{"formula": "potassium fluoride (100) on top of Ca3SnO(110)", "xc": "ML-r²SCAN+rVV10 with HSE06 band edges", "valence-band offset (KF minus Ca3SnO) [eV]": -7.2}
{"formula": "tungsten trioxide (010)–palladium(001) interface", "xc": "ML-r²SCAN+rVV10", "remark": "this method failed a lab check", "W_sep [J/m²]": 0.7}
{"formula": "Ca3MgO4", "sg": "Cmmm", "case": "La dopant on a Ca site (La(Ca)), under the most favorable growth conditions for the defect", "xc": "ML-r²SCAN with HSE06 band edges", "remark": "further charges may be stable", "formation energy for E_F in the middle of the band gap [eV]": -0.6}
{"formula": "Y2MnIn2Si4Ni", "sg": "P2_1/m", "xc": "ML-r²SCAN+rVV10", "predicted energy gap [eV]": 0.0}